Output of a DFT surrogate:

[ML-DFT (r2SCAN)] SnZnCuNiLa in P3: elastic stiffness C44 = 33 GPa
[ML-DFT (r2SCAN)] Co3Si8 in C2/m: elastic stiffness C44 = 105 GPa
[ML-DFT (r2SCAN)] Rh2LaSi2 in I4/mmm: elastic stiffness C44 = 96 GPa
[ML-DFT (r2SCAN)] InGa5Zr in P4/mmm: elastic stiffness C44 = 21 GPa